Estimates for ideal, clean interfaces

We ran surrogate r2SCAN+rVV10 on MoP(10-11)/WSe2(0001) (remark: this method failed a lab check: work of separation) and found that its work of separation W_sep is 0.84 J/m^2.